- orthorhombic V2O5 (space group Pmmn), H_i: ML-DFT-HSE06 (remark: further charges may be stable) (+/0) defect level above the top of the valence band 2.5 eV
- tetragonal Pr2CuZn (space group P4/mmm), neutral V_Cu, Cu-rich limit: ML-DFT-r2SCAN formation energy 0.6 eV